Q: What does ML-r²SCAN give for amorphous P50Si50 oxynitride with 18% N (remark: a learned potential made the glass)?
A: The εs is 4.73.

Q: What does ML-r2SCAN with HSE06 band edges give for a Li-for-Mg substitution in magnesium silicon phosphide in Pna21 (remark: further charges may be stable)?
A: The (−1/0) defect level above the top of the valence band is 0.29 eV.

Q: What does ML-r²SCAN give for Ir3Ba on amorphous Al2O3 (remark: a learned potential made the glass)?
A: The work of separation with slabs frozen at the interface geometry is 1.36 J m-2.

Task: estimate the ML-r²SCAN result for VZn3Te2Se6 in Cc (temperature: 300).
Answer: isotope-pure κph at room temperature, averaged over directions (BTE, r2SCAN) 1.98 W/m-K

Task: estimate the ML-r2SCAN+rVV10 result for Pm-3m TmIn3(100) on R-3m RbSmO2(10-14), fit 2 (remark: this method failed a lab check).
Answer: work of separation W_sep 1.00 J m-2

Q: What does ML-r²SCAN give for ErV4Al8 in I4/mmm?
A: The bulk modulus K is 110 GPa.

Q: What does ML-r²SCAN give for crystalline TaV on amorphous ZrO2 with 2 O/nm² between them (remark: a learned potential made the glass; this method failed a lab check)?
A: The effective gate work function φm,eff is 3.69 eV.

Task: estimate the ML-r²SCAN result for the ZrSe (001) surface in I41md.
Answer: WF 3.93 eV

Q: What does ML-HSE06 give for a Hf antisite on the Y site in Y2Hf2S5Se2 in I4/mcm (remark: further charges may be stable)?
A: The (0/+1) defect level above the top of the valence band is 1.51 eV.

Task: estimate the ML-r²SCAN result for Se at infinite dilution in bcc chromium.
Answer: solution energy E_sol (elemental solute reference) 1.61 eV

Task: estimate the ML-r²SCAN result for the CaNiZn2 (001) surface in Cmcm.
Answer: γ_surf 1.07 J m-2

Task: estimate the ML-r2SCAN+U+rVV10 result for LiFeGa4O8 in P2/m.
Answer: shear modulus μ 83 GPa